Estimates, from a fitted model

Columns: ML-estimated volume per atom [Å³]; ML-estimated Debye temperature θ_D [K]
SeI, 36 116
BaFCl0.04Br0.96 (#129), 25 223
CaSnAlH, 21 334
CsSbSe2O8, 17.0 234
NdTa2NiClO7, 13.3 381
DyAu2P2, 18.8 231
Br6Cd2Li16O8Sr, 14.4 365
ErNiIn, 19.7 246